Rough figures, taken from calculations and perturbed at random.

For the maximum E<sub>saddle</sub> among steps that move the dopant of migration of the C<sub>O</sub>–v<sub>O</sub> pair in monoclinic hafnium oxide (P2<sub>1</sub>/c, charge state 0), approximate HSE06 yields about 2.66 eV.
Question: For migration of the P<sub>As</sub>–v<sub>As</sub> pair in zincblende gallium arsenide (F-43m, charge state -1), what is the maximum E<sub>saddle</sub> among steps that move the dopant in approximate HSE06? Answer: 2.21 eV.
Checked the approximate HSE06 maximum E<sub>saddle</sub> among steps that move the dopant for Cl migration by the vacancy mechanism in SnO (P4/nmm, tetragonal, on O's site, paired with a vacancy of O, charge +1) and got about 0.19 eV.
Going by approximate r2SCAN, the maximum E<sub>saddle</sub> among steps that move the dopant for migration of the Ga<sub>C</sub>–v<sub>C</sub> pair in diamond-cubic carbon (Fd-3m, charge state -2, unpaired electrons: 1) (remark: r2SCAN's barrier changed by -0.39 eV from the smaller supercell to the larger, so it may not be converged in the cell's size) should be 7.6 eV.
Result for migration of the Y<sub>Ga</sub>–v<sub>Ga</sub> pair in wurtzite gallium nitride (P6<sub>3</sub>mc, charge state -3), approximate HSE06 level, maximum E<sub>saddle</sub> among steps that move the dopant: about 0.5 eV.
For Ga migration by the vacancy mechanism in TiSi2 (Fddd, C54, on Ti's site, paired with a vacancy of Ti), approximate r2SCAN gives the maximum E<sub>saddle</sub> among steps that move the dopant as about 2.6 eV.
According to approximate HSE06, the maximum E<sub>saddle</sub> among steps that move the dopant for Ta migration by the vacancy mechanism in HfO2 (P21/c, monoclinic, on Hf's site, paired with a vacancy of Hf, charge -3) equals 3.53 eV.
Checked the approximate r2SCAN maximum E<sub>saddle</sub> among steps that move the dopant for migration of the Cu<sub>Zn</sub>–v<sub>Zn</sub> pair in zincblende zinc selenide (F-43m, charge state -3) (remark: The guest and the vacancy have formal charges of one sign, so they may repel, and be kept together only by the definition) and got about 1.03 eV.
The entry for migration of the Te<sub>Ge</sub>–v<sub>Ge</sub> pair in diamond-cubic germanium (Fd-3m, charge state -2) records the approximate r2SCAN maximum E<sub>saddle</sub> among steps that move the dopant as about 0.37 eV.
Entry for Ru migration by the vacancy mechanism in Ti (P63/mmc, hcp, on Ti's site, paired with a vacancy of Ti): approximate r2SCAN maximum E<sub>saddle</sub> among steps that move the dopant = about 0.75 eV.
Evaluating the maximum E<sub>saddle</sub> among steps that move the dopant for migration of the Ga<sub>Al</sub>–v<sub>Al</sub> pair in corundum alumina (R-3c, charge state -3) with approximate HSE06 gives about 1.83 eV.
Density functional theory with approximate HSE06 puts the maximum E<sub>saddle</sub> among steps that move the dopant for migration of the Cl<sub>O</sub>–v<sub>O</sub> pair in rhombohedral lithium tantalate (R3c, charge state +3) (remark: The guest and the vacancy have formal charges of one sign, so they may repel, and be kept together only by the definition) at about 0.83 eV.
For reference, the approximate HSE06 maximum E<sub>saddle</sub> among steps that move the dopant for migration of the Cl<sub>O</sub>–v<sub>O</sub> pair in garnet YAG (Ia-3d, charge state +1) (remark: At the highest saddle the closed shell isn't the lowest electronic state) is about 3.90 eV.
For Mg migration by the vacancy mechanism in GaP (F-43m, zinc-blende, on Ga's site, paired with a vacancy of Ga, charge -4) (remark: The guest and the vacancy have formal charges of one sign, so they may repel, and be kept together only by the definition; In r2SCAN a form with the empty site further from the guest, or the host further rearranged, lies up to 0.3 eV below the lowest compact form; The r2SCAN search in 216 sites also met a path whose top is at only about 1.8 eV), the maximum E<sub>saddle</sub> among steps that move the dopant expected from approximate r2SCAN is about 1.0 eV.
The table lists the approximate r2SCAN maximum E<sub>saddle</sub> among steps that move the dopant for migration of the Ti<sub>Ru</sub>–v<sub>Ru</sub> pair in hcp ruthenium (P6<sub>3</sub>/mmc) as 0.21 eV.
